Properties predicted by machine learning for known or invented materials:

| formula | symmetry | system | theory | remark | result |
|---|---|---|---|---|---|
| Be2CON2 | P63cm | Cl on O's site | ML-r2SCAN with HSE06 band edges | further charges may be stable | transition level above valence band (+1/0) 3.4 eV |
| monoclinic Cs₂NdScS₄ (cesium neodymium scandium sulfide) | P2/c | - | ML-HSE06 with spin-orbit coupling where it matters, averaged at 300 K, over all directions | - | mean hole mass in HSE06 0.9 mₑ |
| orthorhombic Ca₃Ti₂O₇ (calcium titanium oxide) | Cmc2₁ | titanium-site niobium | an ML model of the study of a defect (r2SCAN, against HSE06's band edges) | further charges may be stable | defect's formation energy in mid-gap, under the growth that favours it -1.0 eV |
| junction between β-AlGaO₃ and β-Ga₂O₃, (010) orientation, at the in-plane lattice constant of β-Al₀.₂₅In₀.₂₅Ga₁.₅O₃ | - | - | an ML model of a dielectric-dependent hybrid + SOC | this method failed a lab check | hole barrier from the first layer into the second 0.0 eV |
| TiN(100) on La₃TaO₇(001) | - | - | ML-r2SCAN+rVV10 with HSE06 band edges | this method failed a lab check | electron barrier 1.2 eV |
| Hf₀.₆₅Zr₀.₃₅O₀.₈N₀.₈ glass | - | - | ML-r2SCAN+rVV10 | a learned potential made the glass | density 8.5 g/cm³ |
| rhombohedral intermetallic PdAuBi₆ | R3̄ | - | ML-r2SCAN+rVV10, from the Fermi surface | - | mean plasma frequency 5.2 eV |
| orthorhombic InGeCN | Pmn2₁ | temperature: 300 | ML-r²SCAN | - | mean lattice thermal conductivity with one isotope of each element at 300 K by the Boltzmann equation in r2SCAN 93 W/(m K) |